Within ML-r2SCAN+rVV10 with HSE06 band edges, a missing selenium atom (VSe) in Mg3Te2Se (Cc) (at the defect's most favorable μ limit) (remark: further charges may be stable) is found to have a midgap formation energy of 1.6 eV.